Estimates, from a fitted model

# ML-estimated specific electrical resistance [microhm-centimetres]; ML-estimated Debye temperature θ_D [kelvin]
AgCeZr3: 89, 210
Al4AuGdRe2: 69, 330
CoHg3Sr (I4mm): 57, 160
NaNi2S2: 137, 310
BaNiSi3: 34.5, 420
Cd2Ce (P-3m1): 65, 180
KRu2Ge2 (I4/mmm): 73, 250
CuNi2O2: 45.8, 380
Mg3OTa: 36.9, 410
EuInPd2: 32.1, 190
Co0.9Fe0.1As (Pnma): 142, 400
Fe3Sn2Te2: 411, 210
BiCHfTi: 58, 280
Al2Ga2La: 30.4, 330
Cu5SiTa: 41.6, 360
Al1.9P0.1Au: 21.0, 300